Machine-learning estimates, not calculations

When Sm2O2Te(101) covered by NbP(001) is calculated with ML-r²SCAN+rVV10 (remark: this method failed a lab check: work of separation), the work of separation per unit area is 2 J/m2.